melt-quenched amorphous Hf₂₂B₈C₃₆H₃₄ (2.695 g/cc) was studied in ML-r²SCAN+rVV10 (remark: a learned potential made the glass), where its formation energy E_f equals -0.13 eV per atom. Within ML-r²SCAN+rVV10, amorphous La52Sr48 oxide (remark: a learned potential made the glass) is found to have a formation energy E_f of -3.30 eV per atom. Within ML-r²SCAN+rVV10, amorphous Si50Ta50 at 2.021 g/cm³ (remark: a learned potential made the glass) is found to have a formation energy E_f of -0.06 eV per atom. melt-quenched amorphous Bi₃₄Sb₄₀Se₂₆ was studied in ML-r²SCAN+rVV10 (remark: a learned potential made the glass), where its formation energy E_f equals -0.09 eV per atom. Within ML-r²SCAN+rVV10, melt-quenched amorphous Si₀.₅₆Y₀.₂₄Zr₀.₂O₁.₂₅₃N₀.₄₁₈ (remark: a learned potential made the glass) is found to have a formation energy E_f of -2.81 eV per atom. melt-quenched amorphous La₀.₅₅Si₀.₂₄Zr₀.₂₁O₀.₈₈₁N₀.₅₆₃ was studied in ML-r²SCAN+rVV10 (remark: a learned potential made the glass), where its formation energy E_f equals -2.76 eV per atom. Within ML-r²SCAN+rVV10, melt-quenched amorphous 49.7SiO₂·15.9B₂O₃·11.5Y₂O₃·22.9ZrO₂ (remark: a learned potential made the glass) is found to have a formation energy E_f of -3.15 eV per atom. melt-quenched amorphous Si₀.₅₇Ba₀.₄₃O₀.₈₅₂N₀.₄₇₉ was studied in ML-r²SCAN+rVV10 (remark: a learned potential made the glass), where its formation energy E_f equals -2.44 eV per atom. melt-quenched amorphous Zr₀.₉₃La₀.₀₇O₁.₀₀₃N₀.₆₄₁ was studied in ML-r²SCAN+rVV10 (remark: a learned potential made the glass), where its formation energy E_f equals -2.85 eV per atom. Within ML-r²SCAN+rVV10, amorphous Li35Se65 (remark: a learned potential made the glass) is found to have a formation energy E_f of -0.48 eV per atom. melt-quenched amorphous (In₂O₃)₀.₅₂(Ga₂O₃)₀.₃₁(Al₂O₃)₀.₁₇ was studied in ML-r²SCAN+rVV10 (remark: a learned potential made the glass), where its formation energy E_f equals -2.09 eV per atom. Within ML-r²SCAN+rVV10, amorphous C92H8 at 2.771 g/cm³ (remark: a learned potential made the glass) is found to have a formation energy E_f of 0.57 eV per atom.